ML-r2SCAN+rVV10 predicts that Na(110) on rutile-type SnO$_{2}$(100) (remark: this method failed a lab check) has an interface separation energy of 1.69 J/m^2.
ML-r2SCAN+rVV10 predicts that Pb(111) on lithium metasilicate-type Li$_{2}$SiO$_{3}$(100) (remark: this method failed a lab check) has an interface separation energy of 0.30 J/m^2.
ML-r2SCAN+rVV10 gives La(001) on fluorite-type NiSi$_{2}$(110) (remark: this method failed a lab check) an interface separation energy of 2.93 J/m^2.
ML-r2SCAN+rVV10 predicts that La(111) on wolframite-type MgWO$_{4}$(010) (remark: this method failed a lab check) has an interface separation energy of 1.54 J/m^2.
ML-r2SCAN+rVV10 predicts that Tl(0001) on HfO$_{2}$($\bar{1}$11) (baddeleyite type) (remark: this method failed a lab check) has an interface separation energy of 0.51 J/m^2.
ML-r2SCAN+rVV10 predicts that Rh(111) on MoO2(010) (tugarinovite structure) (remark: this method failed a lab check) has an interface separation energy of 1.78 J/m^2.
ML-r2SCAN+rVV10 gives Na(110) on VSi-terminated A15-type V$_{3}$Si(001) (remark: this method failed a lab check) an interface separation energy of 1.32 J/m^2.
ML-r2SCAN+rVV10 predicts that Au(001) on baryte-type BaSO$_{4}$(001) (remark: this method failed a lab check) has an interface separation energy of 0.44 J/m^2.
ML-r2SCAN+rVV10 gives RuAl(110) on cubic perovskite-type KMgF$_{3}$(110) (remark: this method failed a lab check) an interface separation energy of 0.59 J/m^2.
ML-r2SCAN+rVV10 gives Co(0001) on V-terminated aluminium diboride-type VB$_{2}$(0001) (remark: this method failed a lab check) an interface separation energy of 5.30 J/m^2.
ML-r2SCAN+rVV10 predicts that Na(110) on rhombohedral trifluoride-type AlF$_{3}$(01$\bar{1}$2) (remark: this method failed a lab check) has an interface separation energy of 0.65 J/m^2.
ML-r2SCAN+rVV10 predicts that Sb(0001) on CuAl2-type Ta$_{2}$B(101) (remark: this method failed a lab check) has an interface separation energy of 2.34 J/m^2.